According to ML-DFT-r2SCAN, Mg2Zr3O8(100) surface [C2/m] has an estimated gap at face of 4.1 eV.
According to ML-DFT-r2SCAN, Ag2SrGeS4(110) surface [I-4] has an estimated gap at face of 1.2 eV.
At the ML-DFT-r2SCAN level, Ra2MgH6(01-12) surface [P-3m1] shows an estimated gap at face of 3.3 eV.
At the ML-DFT-r2SCAN level, CsKCdP2O7(110) surface [Pmc21] shows an estimated gap at face of 3.6 eV.
At the ML-r2SCAN+U level, YGaF6(101) surface [P-1] shows an estimated gap at face of 6.3 eV.
According to ML-DFT-r2SCAN, Ca3HfO5(201) surface [C2/m] has an estimated gap at face of 3.4 eV.
According to ML-DFT-r2SCAN, GeNF(011) surface [P21/c] has an estimated gap at face of 2.9 eV.
At the ML-DFT-r2SCAN level, Ba2InIrS6(001) surface [C2/m] shows an estimated gap at face of 0.1 eV.
At the ML-r2SCAN+U level, the (100) surface of Mg2Mn3O8 [C2/m] shows an estimated gap at face of 2.1 eV.
According to ML-DFT-r2SCAN, the (100) surface of HfO2 [Pca21] has an estimated gap at face of 4.3 eV.
At the ML-DFT-r2SCAN level, BaMgTe2O7(010) surface [Ama2] shows an estimated gap at face of 2.7 eV.
According to ML-DFT-r2SCAN, Ba3SrInSn2(101) surface [Pnma] has an estimated gap at face of 0.1 eV.
At the ML-DFT-r2SCAN level, the (001) surface of BaHfV2O8 [C2/m] shows an estimated gap at face of 3.5 eV.
At the ML-DFT-r2SCAN level, CaPbZrO4(101) surface [Imma] shows an estimated gap at face of 2.5 eV.
At the ML-r2SCAN+rVV10 level, ordered Hg0.5Zn0.5Te(114) surface [P-4m2] shows an estimated gap at face of 0.5 eV.
According to ML-DFT-r2SCAN, the (111) facet of SrNb2O6 (strontium metaniobate) [Pmma] has an estimated gap at face of 2.4 eV.